compound & space group & method & interband contribution to ε2 at 5 eV \\
\hline
tetragonal Au1 Ru1 Zn1 & P4/nmm & ML-DFT-r2SCAN & 6.66 \\
tetragonal Ga3 Ir1 Zn1 & I-4m2 & ML-DFT-r2SCAN & 12.1 \\
tetragonal In4 Ni2 Zr1 & I4/mmm & ML-DFT-r2SCAN & 10.7 \\
orthorhombic Mo5 Pt6 Zn1 & Immm & ML-DFT-r2SCAN & 9.6 \\
orthorhombic Au3 Sr1 Zn3 & Pmmn & ML-DFT-r2SCAN & 4.68 \\
tetragonal Mn2 Nb1 O1 Sc1 & P4/mmm & ML-DFT-r2SCAN & 7.77 \\
tetragonal Ga2 Ti2 Zn1 & P4/mbm & ML-DFT-r2SCAN & 12.4 \\
Zr2V3Zn & R-3m & ML-DFT-r2SCAN & 7.93 \\
Hf3Zr21Al6I2 & P4/mmm & ML-DFT-r2SCAN & 7.93 \\
orthorhombic Al1 Be2 Ni1 Pd2 Y3 & Amm2 & ML-DFT-r2SCAN & 6.42 \\
Sc6NiSb2 & P-62m & ML-DFT-r2SCAN & 8.06 \\
tetragonal Cu1 Ge2 Pd1 Sc1 & I-4m2 & ML-DFT-r2SCAN & 8.43 \\
orthorhombic C4 Co1 Ti6 & Cmcm & ML-DFT-r2SCAN & 10.5 \\
YRhCuAl2 & I4mm & ML-DFT-r2SCAN & 6.79 \\
monoclinic Al2 P1 Ru3 & C2/m & ML-DFT-r2SCAN & 8.42 \\
orthorhombic Ag5 Sc1 & Cmmm & ML-DFT-r2SCAN & 5.48 \\